Calculated results with some random noise added

According to approximate HSE06, one Al atom in place of a host La atom adjacent to one Y atom in place of a host La atom in hexagonal La2O3 in P-3m1 has a E_B (neutral) of 0.72 eV.
At the approximate HSE06 level, the N_O-Y_Ge pair in quartz-type GeO2 (remark: N_O–Y_Ge can rearrange into a lower defect; Y_Ge can rearrange into a lower defect) shows a binding energy (attraction positive) for N_O(-1) + Y_Ge(-1) → N_O–Y_Ge(-2) of -0.49 eV.
At the approximate HSE06 level, the As_Si-N_i complex in 4H-SiC (remark: N_i can rearrange into a lower defect) shows a binding energy (positive if they attract) (between neutral defects) of 1.74 eV.
At the approximate HSE06 level, the first-neighbour pair formed by a single H interstitial and Al at a site normally held by Zr in HfZrO4 in Pc (an ordered alloy) shows a binding energy of the pair in charge state 0 of 0.82 eV.
According to approximate HSE06, Be on B's site next to a vacancy of N in h-BN in P63/mmc has a binding energy for E_F pinned at the valence band's top of 2.94 eV.
At the approximate HSE06 level, the 1NN complex of B at a site normally held by Si with P at a site normally held by Si in β-Si3N4 shows a binding energy (positive if they attract) (between neutral defects) of 4.81 eV.
According to approximate HSE06, Ge on Zr's site next to Mg on Zr's site in monoclinic ZrO2 (remark: the host may rearrange around Ge_Zr–Mg_Zr(0)) has a charge-neutral pair binding energy of 0.83 eV.
According to approximate HSE06, a single Li atom replacing Ga and the Be_Ga substitutional defect on neighbouring sites in wurtzite GaN has a binding energy of the complex formed via Be_Ga(-1) + Li_Ga(-2) → Be_Ga–Li_Ga(-3) of -0.62 eV.
According to approximate HSE06, Ge on Al's site next to a vacancy of Al in corundum (Al2O3) (remark: Ge_Al–v_Al can rearrange into a lower defect; v_Al can rearrange into a lower defect) has a binding energy, neutral complex from neutral partners of 5.22 eV.
According to approximate HSE06, substitutional Zr on the Si sublattice next to a H atom at an interstitial site in α-quartz SiO2 in P3221 has a binding energy of the neutral pair of -0.12 eV.
According to approximate HSE06, Ti occupying one Hf site as a nearest neighbour of substitutional Al on the Hf site in polar orthorhombic HfO2 has a defect-pair binding energy for Al_Hf(-1) + Ti_Hf(0) → Al_Hf–Ti_Hf(-1) of 0.63 eV.
At the approximate HSE06 level, Na on Mg's site next to Ti on Mg's site in rock-salt MgO shows a binding energy (positive if they attract) (between neutral defects) of 5.65 eV.
At the approximate HSE06 level, one H atom in an interstitial position with a single Ca atom replacing Y as its nearest neighbour in cubic Y2O3 in Ia-3 shows an association energy for Ca_Y(-1) + H_i(-1) → Ca_Y–H_i(-2) of -0.32 eV.
According to approximate HSE06, a single Zn vacancy and the P-on-Te substitution on neighbouring sites in ZnTe in F-43m (remark: the host may rearrange around P_Te–v_Zn(+1); P_Te–v_Zn can rearrange into a lower defect) has a binding energy (positive if they attract) (P_Te(-1) + v_Zn(0) + 2 h⁺ → P_Te–v_Zn(+1)) of 0.72 eV.
At the approximate HSE06 level, Na on the Zn site next to interstitial H in B4 ZnO (remark: a level of Na_Zn may be missing) shows a charge-neutral pair binding energy of 3.15 eV.
According to approximate HSE06, S on N's site next to S on N's site in wurtzite AlN has a binding energy (positive if they attract) (S_N(+1) + S_N(+1) → S_N–S_N(+2)) of -0.77 eV.
At the approximate HSE06 level, Al replacing a Si atom next to a Si_Hf substitution in hafnon (HfSiO4) (remark: Al_Si–Si_Hf can rearrange into a lower defect; the host may rearrange around Al_Si–Si_Hf(+2); the host may rearrange around Si_Hf(+2)) shows a binding energy for Al_Si(0) + Si_Hf(+2) → Al_Si–Si_Hf(+2) of 0.59 eV.
According to approximate HSE06, a complex of Na in place of one Zn atom and a S vacancy in zinc-blende ZnS has a stabilization energy of the pair in Na_Zn(-1) + v_S(0) → Na_Zn–v_S(-1) of 0.51 eV.
According to approximate HSE06, the nearest-neighbour pair of N substituting for O and the Li interstitial in β-Ga2O3 has a binding energy of the +2 complex of -0.05 eV.
According to approximate HSE06, the nearest-neighbour configuration of the N-on-O substitution and a single B atom replacing Si in orthorhombic Si2N2O has a binding energy (attraction positive) for B_Si(-1) + N_O(-1) → B_Si–N_O(-2) of -1.46 eV.
According to approximate HSE06, interstitial F directly beside a single C atom replacing O in bixbyite In2O3 in Ia-3 (remark: C_O–F_i(+3) can rearrange into a lower defect; C_O–F_i(+3) may not be converged; C_O(+6) may not be converged; F_i(+1) can rearrange into a lower defect; F_i can rearrange into a lower defect) has a binding energy with the Fermi level at the host's own trapped hole's level of -2.27 eV.
At the approximate HSE06 level, one Au atom in place of a host Si atom next to substitutional B on the Si site in silicon shows a binding energy for Au_Si(0) + B_Si(-1) → Au_Si–B_Si(-1) of -0.37 eV.
According to approximate HSE06, a nearest-neighbor pair of a H_i interstitial and Si substituting for In in zinc-blende InP has a binding energy with the Fermi level at mid-gap of -0.03 eV.
At the approximate HSE06 level, the C_S-W_Mo complex in bulk 2H-MoS2 shows a binding energy in the neutral charge state of 0.04 eV.